Machine-learning estimates, not calculations

{"formula": "tetragonal NaMgAs(101)/tetragonal BaZrN2(001)", "xc": "surrogate r2SCAN+rVV10", "work of separation W_sep [J m⁻²]": 1.5}
{"formula": "monoclinic Pd5B2(100)/rhombohedral indium fluoride (01-12)", "xc": "surrogate r2SCAN+rVV10", "remark": "this method failed a lab check: work of separation", "work of separation W_sep [J m⁻²]": 1.1}
{"formula": "cubic magnesium sulfide (100)/cubic rubidium hexachlorotellurate (100)", "xc": "surrogate r2SCAN+rVV10", "work of separation W_sep [J m⁻²]": 0.2}
{"formula": "rhombohedral PdCoO2(01-12)/cubic HoTl(110)", "xc": "surrogate r2SCAN+rVV10", "work of separation W_sep [J m⁻²]": 3}
{"formula": "fcc aluminum(100)/perovskite Ti3AlC(100)", "xc": "surrogate r2SCAN+rVV10", "work of separation W_sep [J m⁻²]": 2.7}
{"formula": "cubic Ni3Ge(111)/bcc niobium(110)", "xc": "surrogate r2SCAN+rVV10", "work of separation W_sep [J m⁻²]": 4.3}
{"formula": "orthorhombic palladium monogermanide (011)/fcc platinum(100)", "xc": "surrogate r2SCAN+rVV10", "work of separation W_sep [J m⁻²]": 3.6}
{"formula": "trigonal CaMg2As2(10-11)/tetragonal barium calcium tungstate (110)", "xc": "surrogate r2SCAN+rVV10", "work of separation W_sep [J m⁻²]": 1.1}
{"formula": "hexagonal PtSn(10-10)/orthorhombic copper monotelluride (001)", "xc": "surrogate r2SCAN+rVV10", "work of separation W_sep [J m⁻²]": 0.5}
{"formula": "tantalum nitride (10-10) [P-62m]/tetragonal BaAu2O4(110)", "xc": "surrogate r2SCAN+rVV10", "remark": "this method failed a lab check: work of separation", "work of separation W_sep [J m⁻²]": 4}
{"formula": "orthorhombic platinum silicide (101)/trigonal CuScS2(11-20)", "xc": "surrogate r2SCAN+rVV10", "remark": "this method failed a lab check: work of separation", "work of separation W_sep [J m⁻²]": 1.2}
{"formula": "cubic thorium mononitride (111)/zinc-blende aluminum antimonide (100)", "xc": "surrogate r2SCAN+rVV10", "remark": "this method failed a lab check: work of separation", "work of separation W_sep [J m⁻²]": 2.2}